Task: estimate the ML-r²SCAN result for V4Mn3Al [Pmmm].
Answer: slope of ln(magnetic moment) vs. ln(volume) 1.97

Task: estimate the ML-r2SCAN+U result for Mn2Hf2O7 [C2/m].
Answer: slope of ln(magnetic moment) vs. ln(volume) 0.24

Task: estimate the ML-r²SCAN result for TeNiBi [P-62m].
Answer: slope of ln(magnetic moment) vs. ln(volume) 6.10

Q: What does ML-r2SCAN+rVV10 give for Sc6NiCo [C2/m]?
A: The slope of ln(magnetic moment) vs. ln(volume) is 1.36.

Task: estimate the ML-r²SCAN result for TaNiRhGa [Pmmm].
Answer: slope of ln(magnetic moment) vs. ln(volume) 2.91

Q: What does ML-r2SCAN+U give for ZnFeTiO4 [P321]?
A: The slope of ln(magnetic moment) vs. ln(volume) is 0.09.

Q: What does ML-r²SCAN give for NiCu3Al4 [R-3m]?
A: The slope of ln(magnetic moment) vs. ln(volume) is 1.86.

Task: estimate the ML-r²SCAN result for Ac2MnNbO6 [P-1].
Answer: slope of ln(magnetic moment) vs. ln(volume) 0.18

Q: What does ML-r²SCAN give for Gd9Sc3Mn32Ni4 [P-6m2]?
A: The slope of ln(magnetic moment) vs. ln(volume) is 0.53.

Task: estimate the ML-r2SCAN+U result for HgFeCrO4 [P4122].
Answer: slope of ln(magnetic moment) vs. ln(volume) 0.14

Task: estimate the ML-r²SCAN result for RuPt4 [I4/m].
Answer: slope of ln(magnetic moment) vs. ln(volume) 7.11

Task: estimate the ML-r2SCAN+U result for Mg28Ti2Cr2Fe3O36 [P212121].
Answer: slope of ln(magnetic moment) vs. ln(volume) 0.09